# Output of a DFT surrogate for known or invented materials (not simulated directly)

Formula & Space group & Case & Method & Remark & Result \\
\hline
melt-quenched amorphous GeO$_{2}$-MgO (molar ratio 66:34) & - & - & ML-r2SCAN meta-GGA & a learned potential made the glass & static dielectric constant 8.6 \\
tetragonal SnO(001)/cubic ScNiSb(110) heterojunction & - & - & ML-r2SCAN+rVV10 with HSE06 band edges & - & hole barrier from SnO into ScNiSb -0.27 eV \\
crystalline TaC on amorphous Al2O3 & - & - & ML-r2SCAN meta-GGA & a learned potential made the glass; this method failed a lab check & effective work function 3.80 eV \\
Sr3PtZr4(AsO4)8 & P1 & (110) surface & ML-DFT (PBEsol) & - & surface formation energy 0.55 J m⁻² \\
β-(Al$_{0.125}$Ga$_{0.875}$)$_{2}$O$_{3}$/β-Al$_{1.25}$In$_{0.25}$Ga$_{0.5}$O$_{3}$ heterojunction on a (001) β-Al$_{1.25}$In$_{0.25}$Ga$_{0.5}$O$_{3}$ substrate & - & - & an ML model of a dielectric-dependent hybrid + spin-orbit coupling & this method failed a lab check & hole barrier from β-Al$_{0.25}$Ga$_{1.75}$O$_{3}$ into β-Al$_{1.25}$In$_{0.25}$Ga$_{0.5}$O$_{3}$ 0.20 eV \\
melt-quenched amorphous Sb$_{77}$S$_{23}$ & - & - & an ML model of a learned potential & - & dens. 5.48 g cm⁻³ \\
orthorhombic TiSi(110)/cubic Cu(100), fit 2 & - & - & ML-r2SCAN+rVV10 & this method failed a lab check & W$_{sep}$ 2.98 J m⁻² \\
orthorhombic ZrSi(010) on orthorhombic Na$_{3}$AgO$_{2}$(001) & - & - & ML-r2SCAN+rVV10 with HSE06 band edges & this method failed a lab check & electron injection barrier 0.88 eV \\
cubic GaRh$_{2}$Sr (111) & Fm$\bar{3}$m & - & ML-RPBE & - & RPBE-calculated nitrogen adsorption energy ΔE_N* -0.15 eV \\
cubic Pr$_{2}$Ti$_{2}$O$_{7}$ (praseodymium titanate) & Fd$\bar{3}$m & - & ML-r2SCAN meta-GGA & - & formation energy from the elements -3.55 eV/atom \\
LiSr7Ir8F48 & P1 & - & ML-r2SCAN meta-GGA & - & K$_{0}$ 34.7 GPa \\
Sc4In2Si2Ge2O17 & C2/m & Al on Ge's site & ML-r2SCAN with HSE06 band edges & further charges may be stable & acceptor ionization energy (0/-) 1.19 eV \\